Estimates, from a fitted model

Columns: ML-estimated forbidden gap [eV]; ML-estimated formation enthalpy [eV atom⁻¹]; ML-estimated Debye temperature Θ_D [K]
Y<sub>4</sub>Ge<sub>2</sub>S<sub>3</sub>O<sub>7</sub>, 3.28 -2.87 423
Co2Ni3C5N10, 2.29 0.12 487
Ag<sub>2</sub>GaAlS<sub>0.12</sub>Te<sub>3.88</sub>, 1.72 -0.39 185
K<sub>0.96</sub>Rb<sub>0.04</sub>BiS<sub>2</sub>, 1.36 -0.82 224
Yb5LaS5, 0.91 -2.25 268
CaEr<sub>2</sub>O<sub>4</sub>, 5.50 -3.73 409
FeMgAsO, 0.40 -1.36 362
Li0.59Na0.41S2Sb, 1.49 -0.75 236